Estimates, from a fitted model

# ML-estimated thermal conductivity [W/(cm K)]
Er3Fe5O12 0.054
Rb0.95K0.05I (space group Fm-3m) 0.0155
LaSb3Zn3 0.0194
BCeClN2 0.0479
OSbSe2Sm 0.0146
CuCoPdS4 0.0437
Nd0.69Gd0.31AlO3 0.0441
EuCu1.76As1.8P0.2 0.077